CaSr₁₄MnO₁₆ (space group #56); ML-r²SCAN+U; electron effective mass: 0.58 m0
CaGaAlS₄ (space group #63); ML-G0W0 with spin-orbit coupling; estimated E_gap: 3.52 eV
Ba₂SrPrRu₃O₁₀ (space group #1); ML-r²SCAN+U (remark: without LO-TO splitting); highest-frequency Γ mode without LO–TO splitting: 669 cm⁻¹
SrZnMnSe₃ (space group #2); ML-r2SCAN; formation energy from the elements: -1.32 eV per atom
CaPd2Ru (space group I4/mmm), (114) surface; ML-r2SCAN; work function: 3.35 eV
a-Ga₀.₉Y₀.₁O₁.₅ on a GaN substrate; ML-r²SCAN with hybrid band edges (remark: a learned potential made the glass; this method failed a lab check); conduction-band offset ΔE_c (Ga₀.₉Y₀.₁O₁.₅ relative to GaN): 0.49 eV
Si₂₉.₃Mg₇.₈O₅₆N₆.₉ glass; ML-r2SCAN (remark: a learned potential made the glass); estimated gap with tail states: 3.88 eV
crystalline V₃Zr/a-SiO₂ gate stack; ML-r2SCAN (remark: a learned potential made the glass); unrelaxed W_ad: 3.09 J m-2